Rough figures, taken from calculations and perturbed at random

Q: What does approximate DFT-HSE06 give for a Si dopant on an Al site adjacent to a C dopant on an Al site in corundum (Al2O3) (remark: C_Al–Si_Al(-2) has rearranged away from the named sites; the host may rearrange around C_Al–Si_Al(-2))?
A: The transition level ε(-/2-) measured from the VBM is 6.21 eV.

Q: What does approximate DFT-HSE06 give for S on O's site next to Sc on Hf's site in monoclinic HfO2 in P21/c (remark: the host may rearrange around S_O–Sc_Hf(+7); S_O–Sc_Hf(+7) may not be converged; S_O(+8) may not be converged; a level of S_O–Sc_Hf may be missing)?
A: The complex binding energy (S_O⁸⁺ + Sc_Hf⁻ ⇌ (S_O–Sc_Hf)⁷⁺, isolated defects minus complex) is 2.2 eV.